Estimates, from a fitted model

Hint: Cs2MnO2 has an ML-estimated effective electron mass of 0.419 m₀.